Surrogate-model predictions

| Crystal | Functional | Remark | Work of separation [J/m²] |
|---|---|---|---|
| Pm-3m NdCd(110) on Pm-3m LaAlO3(110) | estimated r2SCAN+rVV10 | this method failed a lab check: work of separation | 1.89 |
| PrPt₂(111) grown on CsICl₂(011̄2) | estimated r2SCAN+rVV10 | this method failed a lab check: work of separation | 2.09 |
| Fd-3m YNi2(100) on Fm-3m TaN(100) | estimated r2SCAN+rVV10 | - | 2.4 |
| ScTe(101̄0) grown on NbP(101) | estimated r2SCAN+rVV10 | - | 1.05 |
| InI(010) grown on hexagonal GaN(112̄0) | estimated r2SCAN+rVV10 | - | 0.63 |
| Cr(100) grown on CuAl₂(110) | estimated r2SCAN+rVV10 | - | 3.15 |
| MgCu₂(100) grown on RbLuO₂(101̄4) | estimated r2SCAN+rVV10 | this method failed a lab check: work of separation | 0.77 |
| Sr₂Ru₃O₁₀(100) grown on cubic C(110) | estimated r2SCAN+rVV10 | this method failed a lab check: work of separation | 0.51 |
| TaAs(001) grown on Cu₁₅Si₄(100) | estimated r2SCAN+rVV10 | - | 4.15 |
| TiAl(110) grown on Te₂SO₇(010) | estimated r2SCAN+rVV10 | this method failed a lab check: work of separation | 0.84 |
| TaN(101̄0) [P6̄2m] grown on Sr₂B₂O₅(100) | estimated r2SCAN+rVV10 | this method failed a lab check: work of separation | 1.82 |
| Pm-3m YZn(110) on Pm-3n Nb3Te(110) | estimated r2SCAN+rVV10 | - | 3.26 |